W alloyed with K (T = 900 K); ML-r2SCAN; free energy of segregation to grain boundaries: -2.68 eV
Ni in Au at 800 K; ML-r2SCAN; free energy of segregation to grain boundaries: -0.17 eV
Pd alloyed with Zn (T = 400 K); ML-r2SCAN; free energy of segregation to grain boundaries: -0.12 eV
Cu alloyed with Be (T = 500 K); ML-r2SCAN; free energy of segregation to grain boundaries: -0.41 eV
Co alloyed with Hg (T = 750 K); ML-r2SCAN; free energy of segregation to grain boundaries: -0.70 eV
Ag alloyed with Sn (T = 700 K); ML-r2SCAN; free energy of segregation to grain boundaries: -0.14 eV
Au alloyed with Mn (T = 550 K); ML-r2SCAN; free energy of segregation to grain boundaries: -0.05 eV
Ag alloyed with Na (T = 750 K); ML-r2SCAN; free energy of segregation to grain boundaries: -0.24 eV
Au alloyed with Y (T = 600 K); ML-r2SCAN; free energy of segregation to grain boundaries: -0.43 eV
Pd alloyed with Y (T = 600 K); ML-r2SCAN; free energy of segregation to grain boundaries: -0.44 eV
Au alloyed with Y (T = 450 K); ML-r2SCAN; free energy of segregation to grain boundaries: -0.48 eV
Mg in Co at 700 K; ML-r2SCAN; free energy of segregation to grain boundaries: -0.52 eV
Co alloyed with Tl (T = 800 K); ML-r2SCAN; free energy of segregation to grain boundaries: -0.91 eV
Al alloyed with Ba (T = 400 K); ML-r2SCAN; free energy of segregation to grain boundaries: -2.27 eV
Cd in Al at 450 K; ML-r2SCAN; free energy of segregation to grain boundaries: -0.39 eV
W alloyed with As (T = 450 K); ML-r2SCAN; free energy of segregation to grain boundaries: -1.90 eV
Ge dissolved in Co (hcp) at 450 K; ML-r2SCAN; free energy of segregation to grain boundaries: -0.30 eV
Hg in Pd at 450 K; ML-r2SCAN; free energy of segregation to grain boundaries: -0.25 eV
Co alloyed with S (T = 600 K); ML-r2SCAN; free energy of segregation to grain boundaries: -1.05 eV
Ag alloyed with Zn (T = 450 K); ML-r2SCAN; free energy of segregation to grain boundaries: -0.13 eV
Mo alloyed with Tc (T = 800 K); ML-r2SCAN; free energy of segregation to grain boundaries: -0.34 eV
Co alloyed with Mg (T = 750 K); ML-r2SCAN; free energy of segregation to grain boundaries: -0.51 eV
Al alloyed with Mg (T = 800 K); ML-r2SCAN; free energy of segregation to grain boundaries: -0.31 eV
Zr in Ru at 600 K; ML-r2SCAN; free energy of segregation to grain boundaries: -0.64 eV